Surrogate-model predictions

formula, functional, ideal work of separation (W_sep) [J m⁻²]
YF3 (101) (Pnma) deposited on Bi2O2Te (101) (I4/mmm), ML-predicted r²SCAN+rVV10, 0.51
Co2MnSi (111) (Fm-3m) deposited on PdCu3 (111) (Pm-3m), ML-predicted r²SCAN+rVV10, 3.3